Machine-learning estimates, not calculations

estimated r2SCAN+rVV10 run on Im-3m W(110) on I-42d ZnGeAs2(110) (remark: this method failed a lab check: work of separation) finished: work of separation = 2.95 J/m²
estimated r2SCAN+rVV10 run on Cmcm YGe(001) on Pm-3m TmAu(110) finished: work of separation = 1.88 J/m²
estimated r2SCAN+rVV10 run on I4/mmm Sr2TiO4(001) on Fm-3m MnSe(100) finished: work of separation = 1.25 J/m²
estimated r2SCAN+rVV10 run on P-3m1 Ta2C(0001) on Pm-3m SrTl(111) finished: work of separation = 2.37 J/m²
estimated r2SCAN+rVV10 run on I4/mmm NbPd3(001) on R-3c LaAlO3(01-12) (remark: this method failed a lab check: work of separation) finished: work of separation = 2.23 J/m²
estimated r2SCAN+rVV10 run on HfSi2 (111) covered by Ce (111) (remark: this method has passed no lab check, and failed one on pairs that react) finished: work of separation = 3.06 J/m²
estimated r2SCAN+rVV10 run on P63/mmc Ru(0001) on Pnma BaCu2S2(001) (remark: this method failed a lab check: work of separation) finished: work of separation = 2.69 J/m²
estimated r2SCAN+rVV10 run on Pm-3m Cu3Au(110) on Fm-3m LaMg3(111) finished: work of separation = 2.92 J/m²
estimated r2SCAN+rVV10 run on P-6m2 ZrTe(10-11) on P-4m2 CdZnTe2(112) [zincblende (110)] (remark: this method failed a lab check: work of separation) finished: work of separation = 1.32 J/m²
estimated r2SCAN+rVV10 run on Nb (110)/LiF (100) junction (remark: this method failed a lab check: work of separation) finished: work of separation = 0.48 J/m²
estimated r2SCAN+rVV10 run on Cu3Al (100)/PdCu3 (110) junction finished: work of separation = 3.22 J/m²
estimated r2SCAN+rVV10 run on TaC (100)/TiRu (111) junction finished: work of separation = 3.37 J/m²
estimated r2SCAN+rVV10 run on MgO2H2 (0001)/GdTaO4 (001) junction finished: work of separation = 0.61 J/m²
estimated r2SCAN+rVV10 run on B-terminated Ta2B (001) covered by Pd (111) (remark: this method has passed no lab check, and failed one on pairs that react) finished: work of separation = 4.38 J/m²
estimated r2SCAN+rVV10 run on Y2C3 (110)/Rb2PtCl6 (110) junction (remark: this method failed a lab check: work of separation) finished: work of separation = 2.15 J/m²
estimated r2SCAN+rVV10 run on Ti2InN (0001)/Nb2Se9 (010) junction (remark: this method failed a lab check: work of separation) finished: work of separation = 3.6 J/m²
estimated r2SCAN+rVV10 run on CoPt (101)/Rb2SnCl6 (111) junction (remark: this method failed a lab check: work of separation) finished: work of separation = 0.54 J/m²
estimated r2SCAN+rVV10 run on MoB (001)/HoHg (100) junction finished: work of separation = 3.41 J/m²
estimated r2SCAN+rVV10 run on Ta2Te3 (20-1)/TeO3 (01-12) junction (remark: this method failed a lab check: work of separation) finished: work of separation = 0.76 J/m²
estimated r2SCAN+rVV10 run on BaF2 (110) covered by Ca (111) (remark: this method failed a lab check: a work of adhesion's change between two substrates) finished: work of separation = 0.62 J/m²
estimated r2SCAN+rVV10 run on Ta2C (10-10)/AlF3 (01-12) junction (remark: this method failed a lab check: work of separation) finished: work of separation = 1.29 J/m²
estimated r2SCAN+rVV10 run on W-terminated W2B (001) covered by CuPd (110) (remark: this method has passed no lab check, and failed one on pairs that react) finished: work of separation = 4.85 J/m²
estimated r2SCAN+rVV10 run on Fd-3m LuRh2(110) on Cmcm ZrSi(001) finished: work of separation = 4.35 J/m²
estimated r2SCAN+rVV10 run on LaCuO3 (11-20)/CuAlS2 (110) junction (remark: this method failed a lab check: work of separation) finished: work of separation = 1.9 J/m²